Properties predicted by machine learning for possibly hypothetical materials (not first-principles results)

cubic zinc sulfide (ZnS) in F-43m, Al_{Zn} defect; ML-HSE06 (remark: further charges may be stable); (+/0) level relative to the valence band maximum 3.4 eV
monoclinic AuBaO₂ in C2/m; ML-PBE0; ε(0) 15